Q: What does ML-DFT-r2SCAN give for silver containing dissolved chlorine at 800 kelvin?
A: The free energy of solute segregation to grain boundaries is -0.5 eV.

Task: estimate the ML-DFT-r2SCAN result for tetragonal YCuMg₃₀O₃₂ [#123].
Answer: shear modulus 125 GPa

Q: What does ML-r²SCAN+rVV10 give for trigonal KSrAsCl₆ [#149]?
A: The shear modulus is 7 GPa.

Q: What does ML-DFT-r2SCAN give for amorphous 21.2Ta₂O₅·42.4TeO₂·18.2TiO₂·18.2PbO (remark: a learned potential made the glass)?
A: The DC dielectric constant is 22.